- Pnnm OsSb2(010) on P3221 SiO2(10-10): ML-r2SCAN+rVV10 with HSE06 band edges valence band offset (OsSb2 relative to SiO2) 3.4 eV
- CdSnP2(100)/AlAs(100) heterostructure, coincidence cell 2: ML-r2SCAN+rVV10 with HSE06 band edges valence band offset (CdSnP2 relative to AlAs) 0.3 eV
- NaYS2(0001)/GaP(111)B heterostructure: ML-r2SCAN+rVV10 with HSE06 band edges valence band offset (NaYS2 relative to GaP) -1.8 eV
- TiO2(101) [I41/amd]/LaSF(001) heterostructure: ML-r2SCAN+rVV10 with HSE06 band edges valence band offset (TiO2 relative to LaSF) -1.5 eV
- CeO2(110)/BeSe(100) heterostructure: ML-r2SCAN+rVV10 with HSE06 band edges valence band offset (CeO2 relative to BeSe) -2.4 eV
- Ba4Sb2O(001)/SnS2(0001) heterostructure: ML-r2SCAN+rVV10 with HSE06 band edges valence band offset (Ba4Sb2O relative to SnS2) 2.1 eV
- AlN(11-20)/tetragonal BaTiO3(110) heterostructure: ML-r2SCAN+rVV10 with HSE06 band edges valence band offset (AlN relative to BaTiO3) 1.5 eV
- SrCO3(101)/Ba2ZnSb2(010) heterostructure: ML-r2SCAN+rVV10 with HSE06 band edges valence band offset (SrCO3 relative to Ba2ZnSb2) -4.5 eV
- F-43m ThNiSn(110) on Fd-3m La2Zr2O7(110): ML-r2SCAN+rVV10 with HSE06 band edges valence band offset (ThNiSn relative to La2Zr2O7) 4.0 eV
- ZnGa2O4(100)/Bi2Se3(0001) heterostructure: ML-r2SCAN+rVV10 with HSE06 band edges valence band offset (ZnGa2O4 relative to Bi2Se3) -2.9 eV
- Xe(100)/AlAs(110) heterostructure, coincidence cell 2: ML-r2SCAN+rVV10 with HSE06 band edges valence band offset (Xe relative to AlAs) -2.5 eV
- SrCl2(111)/SrMg2N2(0001) heterostructure, coincidence cell 2: ML-r2SCAN+rVV10 with HSE06 band edges valence band offset (SrCl2 relative to SrMg2N2) -4.5 eV